Estimated by a model fitted to DFT

According to ML-predicted r2SCAN+rVV10, P42/mnm GeO2(100) on Fdd2 PtF4(010) has a work of separation per unit area of 0.54 J m⁻².
According to ML-predicted r2SCAN+rVV10, PdSb<sub>2</sub>(100) on top of InGaSb<sub>2</sub>(001) [zincblende (100)] (remark: this method failed a lab check: work of separation) has a work of separation per unit area of 0.99 J m⁻².
At the ML-predicted r2SCAN+rVV10 level, Cmcm Hf3AlN(001) on Pm-3m HfRu(100) shows a work of separation per unit area of 4.9 J m⁻².
According to ML-predicted r2SCAN+rVV10, P6/mmm LaGa2(10-12) on Pnma TiSi(110) has a work of separation per unit area of 2.21 J m⁻².
At the ML-predicted r2SCAN+rVV10 level, I41/amd YPO4(110) on I41/amd TbPO4(110) shows a work of separation per unit area of 1.29 J m⁻².
According to ML-predicted r2SCAN+rVV10, Im-3m Nb(100) on P42/nmc Nb4O5(101) has a work of separation per unit area of 3.15 J m⁻².
According to ML-predicted r2SCAN+rVV10, Mo<sub>3</sub>Ge(100) on top of MgSc<sub>2</sub>S<sub>4</sub>(100) (remark: this method failed a lab check: work of separation) has a work of separation per unit area of 1.54 J m⁻².
According to ML-predicted r2SCAN+rVV10, TiGe<sub>2</sub>(111) on top of YMg(100) has a work of separation per unit area of 3.1 J m⁻².
According to ML-predicted r2SCAN+rVV10, NiAl(110) on top of BaCu<sub>2</sub>S<sub>2</sub>(100) (remark: this method failed a lab check: work of separation) has a work of separation per unit area of 1.76 J m⁻².
According to ML-predicted r2SCAN+rVV10, V<sub>6</sub>Si<sub>5</sub>(110) on top of hexagonal BN(0001) (remark: this method failed a lab check: work of separation) has a work of separation per unit area of 0.34 J m⁻².
At the ML-predicted r2SCAN+rVV10 level, Pm-3m ErMg(111) on R-3m RbTmS2(10-14) (remark: this method failed a lab check: work of separation) shows a work of separation per unit area of 1.43 J m⁻².
According to ML-predicted r2SCAN+rVV10, Gd<sub>2</sub>BiO<sub>2</sub>(001) on top of TiO(20-1) has a work of separation per unit area of 2.46 J m⁻².
According to ML-predicted r2SCAN+rVV10, I4/mcm Mo5Si3(110) on Fm-3m NbC(100) has a work of separation per unit area of 2.75 J m⁻².
According to ML-predicted r2SCAN+rVV10, YZn(100) on top of Ba<sub>3</sub>V<sub>2</sub>O<sub>8</sub>(0001) (remark: this method failed a lab check: work of separation) has a work of separation per unit area of 0.57 J m⁻².
According to ML-predicted r2SCAN+rVV10, I41/a BaWO4(101) on Pna21 BeSiN2(100) has a work of separation per unit area of 1.18 J m⁻².
According to ML-predicted r2SCAN+rVV10, BaNb<sub>7</sub>O<sub>9</sub>(001) on top of ZnTe(110) (remark: this method failed a lab check: work of separation) has a work of separation per unit area of 0.58 J m⁻².
At the ML-predicted r2SCAN+rVV10 level, MoC(10-10) on top of LaYO<sub>3</sub>(001) (remark: this method failed a lab check: work of separation) shows a work of separation per unit area of 1.74 J m⁻².
At the ML-predicted r2SCAN+rVV10 level, hexagonal Co(0001) on top of TiSi<sub>2</sub>(010) [Fddd] shows a work of separation per unit area of 3.89 J m⁻².
According to ML-predicted r2SCAN+rVV10, P6/mmm TiB2(10-11) on Fm-3m BaF2(111) (remark: this method failed a lab check: work of separation) has a work of separation per unit area of 0.85 J m⁻².
At the ML-predicted r2SCAN+rVV10 level, Fm-3m Ca(111) on I41md TaP(101) shows a work of separation per unit area of 2.89 J m⁻².
According to ML-predicted r2SCAN+rVV10, Ca(001) deposited on rock salt-type NbC(110) (remark: this method has passed no lab check, and failed one on pairs that react) has an interface separation energy of 2.83 J m⁻².
According to ML-predicted r2SCAN+rVV10, BiF<sub>3</sub>(101) on top of GdTaO<sub>4</sub>(010) has a work of separation per unit area of 1.04 J m⁻².
According to ML-predicted r2SCAN+rVV10, TiAl<sub>3</sub>(112) on top of Ca<sub>2</sub>Ta<sub>2</sub>O<sub>7</sub>(100) (remark: this method failed a lab check: work of separation) has a work of separation per unit area of 1.12 J m⁻².
According to ML-predicted r2SCAN+rVV10, LuMg(100) on top of SrHfO<sub>3</sub>(010) (remark: this method failed a lab check: work of separation) has a work of separation per unit area of 1.9 J m⁻².
According to ML-predicted r2SCAN+rVV10, CoB(210) on top of tetragonal YSi<sub>2</sub>(001) has a work of separation per unit area of 3.1 J m⁻².
According to ML-predicted r2SCAN+rVV10, TiB<sub>2</sub>(10-11) on top of K<sub>2</sub>S(111) (remark: this method failed a lab check: work of separation) has a work of separation per unit area of 0.44 J m⁻².
According to ML-predicted r2SCAN+rVV10, ThNi<sub>2</sub>(10-11) on top of NbAu<sub>2</sub>(10-10) has a work of separation per unit area of 3.78 J m⁻².
At the ML-predicted r2SCAN+rVV10 level, Pd<sub>3</sub>S(110) on top of Ir<sub>2</sub>P(110) shows a work of separation per unit area of 3.01 J m⁻².
At the ML-predicted r2SCAN+rVV10 level, P63/mmc Sr(0001) on Fm-3m Li2Se(111) (remark: this method failed a lab check: work of separation) shows a work of separation per unit area of 0.58 J m⁻².
According to ML-predicted r2SCAN+rVV10, TiAl(110) on top of MoB(001) has a work of separation per unit area of 4.14 J m⁻².
At the ML-predicted r2SCAN+rVV10 level, R-3m RbSmS2(0001) on Fm-3m Na2S(111) shows a work of separation per unit area of 0.48 J m⁻².
At the ML-predicted r2SCAN+rVV10 level, hexagonal MoS<sub>2</sub>(0001) on top of LaOF(101) shows a work of separation per unit area of 0.35 J m⁻².